Values estimated by a neural network for known or invented materials (not simulated directly):

ML-r²SCAN run on GaAl₂BN₄ (P2₁), at 300 K finished: κ_lat without phonon-isotope scattering = 56 W/(m·K)
ML-r2SCAN+rVV10 run on KAu8Ga14 (I4/mmm) finished: predicted Eg = 0.00 eV
ML-HSE06 + spin-orbit coupling run on Ga₀.₁₈₇₅In₀.₈₁₂₅As/Al₀.₉₃₇₅Ga₀.₀₆₂₅As₀.₄₃₇₅Sb₀.₅₆₂₅ heterojunction, (001) orientation, at the in-plane lattice constant of InP (remark: this method failed a lab check) finished: valence-band edge of In₀.₈₁₂₅Ga₀.₁₈₇₅As above that of Al₀.₉₃₇₅Ga₀.₀₆₂₅As₀.₄₃₇₅Sb₀.₅₆₂₅ = 0.02 eV
ML-r2SCAN, quasi-harmonic to first order run on lanthanum silver oxide (LaAgO₂) (R3̄m) finished: average linear CTE at 300 K (r2SCAN) = 2.7 ×10⁻⁶ K⁻¹
ML-r2SCAN+rVV10 run on sodium cadmium protactinium sulfide (Na₃Cd₂PaS₆) (C2/m), (301̄)-oriented surface finished: ionization potential = 5.41 eV
ML-r²SCAN run on Si4Te2O11 (Pmn21) finished: E_f = -2.28 eV atom⁻¹
ML-r2SCAN with HSE06 band edges run on B₇AsPd₇S₁₇ (P6₃/mmc), vacant S site, in the growth that favours it most (remark: further charges may be stable) finished: formation energy with the Fermi level at midgap = 2.01 eV
ML-r2SCAN+rVV10 run on P-6m2 NbN(10-11) on Fm-3m ZrC(100) (remark: this method failed a lab check) finished: ideal work of separation = 3.48 J/m^2